# Estimates from a network trained on simulations for possibly hypothetical materials (not simulated directly)

At the ML-r2SCAN level, ZrW2O8 (zirconium tungsten oxide) in #15 shows a birefringence δ of 0.105. According to ML-r2SCAN+U and HSE06, As1 Co2 F9 in #5 has a birefringence δ of 0.058. At the ML-HSE06 level, H2 O3 P1 Tl1 in #33 shows a birefringence δ of 0.032. According to ML-HSE06, of the electrons alone, at long wavelengths, Sr2Ta2O7 (strontium tantalum oxide) in #74 has a birefringence δ of 0.029. At the ML-r2SCAN and r2SCAN+rVV10 level, Ti12H24Br2CaN6O7 in C2 shows a birefringence δ of 0.491. According to ML-HSE06, BaCdS2 (barium cadmium sulfide) in #115 has a birefringence δ of 0.045. According to ML-HSE06, NiCoO2 (nickel cobalt oxide) in #58 has a birefringence δ of 0.058. According to ML-r2SCAN, MgSiN2 in Pna21 has a birefringence δ of 0.040. At the ML-r2SCAN level, KLaO2 (potassium lanthanum oxide) in #166 shows a birefringence δ of 0.196. At the ML-r2SCAN and r2SCAN+rVV10 level, F7 K1 Re2 Se4 in #65 shows a birefringence δ of 0.629. At the ML-HSE06 level, Y2TiO5 (yttrium titanium oxide) in #63 shows a birefringence δ of 0.054. At the ML-HSE06 level, BaZrTeO6 in P312 shows a birefringence δ of 0.167. According to ML-r2SCAN, of the electrons alone, at long wavelengths, Sr8HfZr3Re4N20 in P2 has a birefringence δ of 0.198. According to ML-HSE06, ZrU2O8 (zirconium uranium oxide) in #163 has a birefringence δ of 0.101. According to ML-HSE06, Pr7TiTl7S16 (praseodymium titanium thallium sulfide) in #4 has a birefringence δ of 0.047. At the ML-HSE06 level, LaLi3Se3 (lanthanum lithium selenide) in #148 shows a birefringence δ of 0.046. According to ML-r2SCAN, NaCu2NbS4 in Ama2 has a birefringence δ of 0.266. At the ML-r2SCAN level, Al2GeTe in I-42d shows a birefringence δ of 0.026. At the ML-HSE06, of the electrons alone, at long wavelengths level, Cs5RbBF9 in Pnma shows a birefringence δ of 0.000. According to ML-r2SCAN, of the electrons alone, at long wavelengths, Al7Se10 (aluminum selenide) in #155 has a birefringence δ of 0.030. According to ML-HSE06, K2S2 (potassium sulfide) in #189 has a birefringence δ of 0.208. At the ML-HSE06 level, Ho4Mn7Ag4O22 (holmium manganese silver oxide) in #227 shows a birefringence δ of 0.000. According to ML-HSE06, Co1 O9 Se3 Sr2 in #2 has a birefringence δ of 0.072. At the ML-HSE06 level, Mg3ZnPo3Mo5S18O5 in P42nm shows a birefringence δ of 0.477.